## Co$_{4}$Mn$_{4}$O$_{12}$Si in C2/c, no. 15
ML-r2SCAN results
hole effective mass m$_{p}$*: 5.5 mₑ

## C$_{17}$H$_{13}$N in C2/c, no. 15
ML-HSE06 results
estimated bandgap: 3.57 eV

## NO$_{4}$Rh in Cmcm, no. 63, (001) slab, from the bulk band edges
ML-r2SCAN results
valence band maximum below the vacuum level: 6.13 eV

## In$_{0.3125}$Ga$_{0.6875}$As$_{0.375}$Sb$_{0.625}$–gallium antimonide heterointerface, pseudomorphic on GaSb(110)
ML-HSE06 + SOC results
remark: this method failed a lab check
ΔE$_{v}$ (In$_{0.3125}$Ga$_{0.6875}$As$_{0.375}$Sb$_{0.625}$ relative to GaSb): -0.15 eV

## YGe(010) [Cmcm]/copper(I) iodide (0001)A [P6$_{3}$mc] Schottky contact
ML-r2SCAN+rVV10 with HSE06 band edges results
remark: this method failed a lab check
n-type barrier height: 1.19 eV

## non-crystalline Ta$_{0.61}$P$_{0.39}$O$_{x}$N$_{y}$ (N/(N+O) = 0.42)
ML-r2SCAN+rVV10 results
remark: a learned potential made the glass
energy of formation from the elements: -2.02 eV/atom

## Fe$_{8}$Ga in Fmmm, no. 69
ML-r2SCAN results
formation energy: -0.03 eV/atom

## C$_{15}$H$_{19}$BrO$_{4}$S in P2$_{1}$, no. 4
ML-r2SCAN+rVV10 results
hole effective mass m$_{p}$*: 11.8 mₑ

## FrGdSe$_{2}$ in R$\bar{3}$m, no. 166
ML-r2SCAN+rVV10 results
hole effective mass m$_{p}$*: 0.87 mₑ

## B$_{4}$Ca in P4/mbm, no. 127, (111) slab
ML-r2SCAN results
E$_{vac}$ − E$_{F}$: 3.61 eV

## non-crystalline Si$_{0.73}$Li$_{0.15}$B$_{0.12}$O$_{1.715}$
ML-r2SCAN+rVV10 results
remark: a learned potential made the glass
elastic modulus (E): 60 GPa

## non-crystalline Al$_{0.66}$Mg$_{0.22}$Si$_{0.07}$Ti$_{0.05}$O$_{1.45}$
ML-HSE06 results
remark: a learned potential made the glass
estimated band gap (tail states included): 4.69 eV

## Ca$_{2}$O$_{16}$Zr$_{7}$ in R$\bar{3}$, no. 148, (0001) slab
ML-r2SCAN results
valence band maximum below the vacuum level: 6.61 eV

## F$_{12}$Ge$_{4}$NiZn in P1, no. 1, (10$\bar{1}$) slab
ML-r2SCAN results
valence band maximum below the vacuum level: 7.02 eV

## calcium hafnate–strontium stannate heterointerface, pseudomorphic on KNbO$_{3}$(001)
an ML model of a dielectric-dependent hybrid + SOC results
remark: this method failed a lab check
ΔE$_{v}$ (CaHfO$_{3}$ relative to SrSnO$_{3}$): 0.33 eV

## amorphous Mg63Si27Al10 oxide
an ML model of a learned potential results
ρ: 2.80 g/cm³